About these data: all values are estimated by a machine-learned model of the named method and are neither calculated nor measured. Some random noise has been added.

The short answer is that the ML-estimated r2SCAN+rVV10 relaxed work of separation (impurity left on the energetically preferred surface) for Nb(110) deposited over an amount of B equivalent to 3/4 ML on Ta2C(01-11) (anti-CdI2 structure) (remark: this method has passed no lab check, and failed one on pairs that react) is about 5.3 J/m².
If ML-estimated r2SCAN is used for the F_i defect at the boundary between Si(001) and a film of Nb3Pt (relaxed from COD 1538015) (remark: an idealized interface), the resulting best-site segregation energy is -1.2 eV.
At the ML-estimated HSE06 level, the binding energy (cost of moving the two defects far apart, all species neutral) for a single Pd interstitial immediately neighbouring the Zn-on-Al substitution in AlAs (F-43m) is 1.8 eV.
ML-estimated HSE06 puts the neutral-interstitial binding energy for a single Ag interstitial trapped by a vacancy whose nearest neighbours include four Ge in silicon at 4.2 eV.
Entry for a single Cl interstitial as a nearest neighbour of interstitial Nb in SnO2: ML-estimated HSE06 neutral-pair binding energy (positive when the pair is more stable than its separate neutral parts) = about 4.1 eV.
The neutral-pair binding energy obtained with ML-estimated HSE06 for Se at a site normally held by O directly beside an interstitial Zr atom in In2O3 (Ia-3) is -0.42 eV.
Estimated binding energy (separated minus paired, all defects neutral) for Ru at a site normally held by Ce paired with the Sc-on-Ce substitution at nearest-neighbour distance in fluorite CeO2 (ML-estimated HSE06): 0.05 eV.
The ML-estimated HSE06 neutral-state binding energy for cuprite Cu2O containing the As_Cu substitutional defect and Ni at a site normally held by Cu as nearest neighbours is 1.4 eV.
